Machine-learning estimates, not calculations

Q: What does ML-hybrid DFT (HSE06) give for a Sr substitutional on Ga next to a Zn substitutional on Ga in beta-Ga2O3?
A: The binding energy of the complex for neutral defects (isolated defects minus complex) is 0.56 eV.

Task: estimate the estimated hybrid DFT (HSE06) result for Ta on Hf's site next to Ti on Hf's site in monoclinic HfO2 [P21/c].
Answer: binding energy of the complex for Ta(Hf)¹⁺ + Ti(Hf)¹⁻ → (Ta(Hf)-Ti(Hf))⁰ (isolated defects minus complex) 0.34 eV

Task: estimate the surrogate hybrid DFT (HSE06) result for C on Si's site next to interstitial Na in 4H-SiC [P63mc].
Answer: binding energy of the complex for C(Si)⁰ + Na(i)¹⁺ + 2 e⁻ → (C(Si)-Na(i))¹⁻ (isolated defects minus complex) 0.67 eV

Q: What does ML-hybrid DFT (HSE06) give for a Fe substitutional on Al next to a Sb substitutional on Al in α-Al2O3?
A: The binding energy of the complex for Fe(Al)⁰ + Sb(Al)²⁺ → (Fe(Al)-Sb(Al))²⁺ (isolated defects minus complex) is 0.11 eV.

Q: What does ML-estimated hybrid DFT (HSE06) give for a Pd substitutional next to an O interstitial in diamond cubic Si?
A: The binding energy of the complex for Pd(Si)¹⁺ + O(i)⁰ → (Pd(Si)-O(i))¹⁺ (isolated defects minus complex) is 0.36 eV.

Q: What does estimated hybrid DFT (HSE06) give for Mg on Zn's site next to interstitial H in InGaZnO4 [P2/m] (an ordered alloy)?
A: The binding energy of the complex for EF at the CBM (isolated defects minus complex) is 0.03 eV.

Q: What does estimated hybrid DFT (HSE06) give for a Ca substitutional on Si next to a Ga substitutional on Si in alpha-quartz SiO2 [P3_221]?
A: The binding energy of the complex for Ca(Si)⁰ + Ga(Si)¹⁻ → (Ca(Si)-Ga(Si))¹⁻ (isolated defects minus complex) is 1.05 eV.

Q: What does ML-predicted hybrid DFT (HSE06) give for Zn on Ge's site next to interstitial Cl in diamond-cubic Ge [Fd-3m]?
A: The binding energy of the complex for neutral defects (isolated defects minus complex) is 1.66 eV.

Task: estimate the ML-hybrid DFT (HSE06) result for a Si substitutional on Ca next to an O interstitial in CaF2 [Fm-3m].
Answer: binding energy of the complex for Si(Ca)²⁺ + O(i)¹⁻ → (Si(Ca)-O(i))¹⁺ (isolated defects minus complex) 1.77 eV

Q: What does surrogate hybrid DFT (HSE06) give for a Sn substitutional on Si next to a vacancy on the Si sublattice in β-Si3N4 [P6_3/m]?
A: The binding energy of the complex for Sn(Si)⁰ + V(Si)⁰ + h⁺ → (Sn(Si)-V(Si))¹⁺ (isolated defects minus complex) is 1.29 eV.